Estimated by a model fitted to DFT

crystal; theory; remark; interfacial work of separation [J/m2]
YNi₂(111)/AlInAs₂(001) [zincblende (100)] interface; ML-r2SCAN+rVV10; this method failed a lab check: work of separation; 3.01